Properties predicted by machine learning.

hexagonal Ca3ScN3 (space group P63/m); ML-DD-RSH-CAM with spin-orbit coupling; estimated electronic band gap: 2.5 eV
monoclinic Mg7Zn14Se21S (space group Cc), Mg-site Li; ML-r²SCAN+rVV10 with HSE06 band edges (remark: further charges may be stable); acceptor ionization energy (0/1-): 0.5 eV
monolayer α-In2Se3 (octahedral In down) on TiTe2; ML-r²SCAN+rVV10 with HSE06 band edges (remark: this method failed a lab check); electron barrier height: -0.1 eV
Ni2GaP (space group Cmcm); ML-r2SCAN; bare plasma frequency ωpl: 4.9 eV
a-Al-Ti-Mg-O (cation ratio Al:Ti:Mg = 56:37:7); ML-r²SCAN with HSE06's shift (remark: a learned potential made the glass; this method failed a lab check); estimated Tauc gap energy ET: 4.3 eV
amorphous antimony-phosphorus-sulfur (7 at.% Sb, 13 at.% P and 80 at.% S); ML-r²SCAN+rVV10 (remark: a learned potential made the glass); elastic modulus (E): 12 GPa
amorphous silicon-arsenic-antimony-selenium (11 at.% Si, 11 at.% As, 28 at.% Sb and 50 at.% Se); ML-r²SCAN+D3 (remark: a learned potential made the glass); per-atom formation energy: -0.2 eV atom⁻¹
FeBi (space group P63/mmc); ML-PBEsol + SOC; bulk resistivity at room temperature: 35 μΩ-cm